Task: estimate the ML-HSE06 result for La(SeO3)F [P21/c].
Answer: estimated energy gap 5.87 eV

Task: estimate the ML-HSE06 result for monoclinic Mg4SeS2O [Cc, #9].
Answer: estimated energy gap 3.82 eV